Surrogate-model predictions

Q: What does ML-estimated r2SCAN give for the -4 state of Ba_Y–V_Y pair in rhombohedral YOF?
A: The migration energy is 3.04 eV.

Task: estimate the ML-r2SCAN result for Cl on the O site paired with a O vacancy, q = +3 in La2O3 [P-3m1] (hexagonal).
Answer: hopping barrier for long-range diffusion 1.36 eV

Task: estimate the ML-HSE06 result for migration of interstitial C in HfO2 [P21/c] (monoclinic, charge +2).
Answer: diffusion barrier 1.35 eV

Task: estimate the ML-predicted r2SCAN result for the Te interstitial in the -2 charge state in Sc2O3 (bixbyite).
Answer: migration energy 1.67 eV

Q: What does ML-r2SCAN give for the Zr_Si-V_Si pair in the +2 charge state in SiC (4H)?
A: The energy barrier for diffusion (excluding formation) is 5.45 eV.

Q: What does ML-r2SCAN give for Zr migration by the interstitial mechanism in SiGe [F-43m] (ordered zinc-blende, charge +2)?
A: The migration enthalpy is 1.95 eV.

Task: estimate the ML-estimated r2SCAN result for vacancy-mediated Ca_Zr (V_Zr partner) with charge -6 in monoclinic ZrO2.
Answer: long-range migration barrier 2.32 eV

Task: estimate the ML-r2SCAN result for the interstitial C atom in the 0 charge state in orthorhombic Si2N2O.
Answer: kinetic barrier to long-range diffusion 1.65 eV

Q: What does ML-r2SCAN give for interstitially diffusing Cr in the +1 charge state in Si [Fd-3m] (diamond-cubic)?
A: The migration barrier is 0.75 eV.

Q: What does surrogate r2SCAN give for interstitial Pd diffusion in BeO [P63mc] (wurtzite, charge 0)?
A: The rate-limiting migration barrier is 0.63 eV.

Task: estimate the ML-predicted HSE06 result for As on P moving with a neighbouring V_P in the -3 charge state in zinc-blende GaP.
Answer: kinetic barrier to long-range diffusion 2.98 eV

Task: estimate the ML-estimated r2SCAN result for Te hopping via vacancies in ZnO [P63mc] (wurtzite, on O's site, paired with a vacancy of O, charge 0).
Answer: migration enthalpy 2.88 eV

Q: What does estimated r2SCAN give for Re_In + V_In complex carrying total charge -2 in In2O3 (bixbyite)?
A: The migration energy is 2.87 eV.

Task: estimate the ML-HSE06 result for Ta_Zn bound to a nearest-neighbour Zn vacancy, q = 0 in zinc-blende ZnTe.
Answer: energy barrier for diffusion (excluding formation) 1.61 eV

Q: What does ML-predicted r2SCAN give for the Sb_Ti-V_Ti pair carrying total charge -3 in anatase TiO2?
A: The rate-limiting migration barrier is 2.66 eV.

Task: estimate the ML-predicted r2SCAN result for the W_Si–V_Si complex in NiSi [Pnma] (orthorhombic).
Answer: activation energy for migration 1.83 eV